Approximate values: calculated results with some random noise added.

The band offset shift (Ge − Si0.25Ge0.75) for substitutional Pb on Ge or Si sites at the Ge/Si0.25Ge0.75(001) interface (0.79×10¹⁴ per cm²) (remark: the alloy is an ordered stand-in), according to approximate DFT (r2SCAN), is 0.0 eV.
For interstitial Cl at the In0.5Al0.5As/InP(001) interface (1.43×10¹⁴ per cm²) (remark: a nearly equal site gives another shift), the E_seg (relative to bulk In0.5Al0.5As) at the approximate hybrid DFT (HSE06) level of theory is about 0.06 eV.
The predicted energy of the impurity replacing Ga in the third atomic layer of GaN with respect to the main interface site for interfacial B occupying Al or Ga lattice sites in the AlN/GaN(0001) heterostructure (2.85×10¹⁴ per cm²), using approximate DFT (r2SCAN), is about 0.0 eV.
With exchange and correlation described by approximate hybrid DFT (HSE06), the (+3/+1) level's depth below the conduction band minimum for F on O's site next to a vacancy of O in HfSiO4 (I41/amd) is 4.1 eV.
Question: For a fluorine-on-oxygen substitution paired with a calcium-on-hafnium substitution (FO–CaHf) in baddeleyite-type HfO2 (remark: at or just beyond a band edge in HSE06), what is the (-1/-2) level relative to the valence band maximum in approximate hybrid DFT (HSE06)? Answer: 5.71 eV.
For the interface between AlN and the GaN(0001) substrate, approximate DFT (r2SCAN) gives the conduction-band offset (AlN minus GaN) as about 1.55 eV.
Checked the approximate HSE06 (VASP, unrelaxed) electron injection barrier shift for the Sn-for-Ge substitution at site 3 in plane 1 of the a-Ti0.33(Si,Ge)0.67-on-Si0.5Ge0.5 contact (coordination 1 Ti + 2 Ge + 1 Si, sample 2) and got -0.12 eV.
The approximate hybrid DFT (HSE06) result for the metastable (+3/+2) level's depth below the conduction band minimum of an yttrium-on-titanium substitution paired with a nitrogen-on-oxygen substitution (YTi–NO) in anatase (TiO2) is 1.06 eV.
Here the electron injection barrier shift for B for Ge in plane 2 (site 2, with 2 Ge and 2 Si as neighbours) at a contact of amorphous Ti0.62(Si,Ge)0.38 on Si0.5Ge0.5, sample 1 is given by approximate r2SCAN (VASP, unrelaxed, k points: 2) as 0.35 eV.
In approximate r2SCAN+rVV10 with HSE06 band edges, the valence-band offset (CaGa2As2 minus AgCl) associated with a CaGa2As2(10-14) (R-3m)/AgCl(100) (Fm-3m) stack is 2.76 eV.
The approximate DFT (r2SCAN) number for the activation barrier for 3D migration (upper bound) of Pt migration by the interstitial mechanism in Al2O3 (C2/m, θ-phase, charge 0) is about 3.7 eV.
If approximate r2SCAN with HSE06 band edges is used for a Mg/Ga2AsSb(001) Schottky junction (remark: this method failed a lab check: a barrier's change between two contacts on one III–V crystal; this method failed a lab check: a barrier's change between two nitrides or other such compounds on Si or Ge), the resulting Schottky barrier to the valence band is 0.98 eV.
For Ti-ended Ti3SiC2(0001) covered by AgMg(110), the approximate r2SCAN+rVV10 work of separation is 3.1 J m-2.
Using approximate hybrid DFT (HSE06), we find that the binding energy (> 0 is attractive) for As(B)⁺¹ + C(As)⁻¹ → (As(B)–C(As))⁰ for As on B's site next to C on As's site in cubic BAs (F-43m) (remark: As_B–C_As(0) can rearrange into a lower defect; As_B–C_As can rearrange into a lower defect) is 1.17 eV.
Checked the approximate hybrid DFT (HSE06) metastable donor ionization energy (+1/0) for a hafnium-on-lanthanum substitution paired with a hafnium-on-lanthanum substitution (HfLa–HfLa) in A-La2O3 and got 0.56 eV.
Approximate DFT (r2SCAN) predicts the migration barrier for 3D percolation for Co migration by the interstitial mechanism in BAs (F-43m, zinc-blende, charge 0, unpaired electrons: 1) to be about 0.83 eV.
In the approximate DFT (r2SCAN) description of an oxygen vacancy paired with a tin-on-silicon substitution (VO–SnSi) in alpha-quartz SiO2 (P3_221, #154) (remark: Sn_Si–v_O(+2) may not be converged), the (+2/0) level relative to the valence band maximum is 0.84 eV.
